Machine-learning estimates for known or invented materials:

formula  space group  functional  result
trigonal Cu2NiFe10Sn2O22  P-3m1  ML-r²SCAN+U  modulus of elasticity in tension 174 GPa
triclinic Li3CoMo2O6(AsO4)2  P-1  ML-DFT-r2SCAN  Debye temperature 487 K
tetragonal YIr2P2  P4/nmm  ML-DFT-r2SCAN  phonon contribution to the Helmholtz free energy (T = 298 K) -9 meV/atom
rhombohedral Ba2Ca2Si15  R-3m  ML-DFT-r2SCAN  vm 4.27 km/s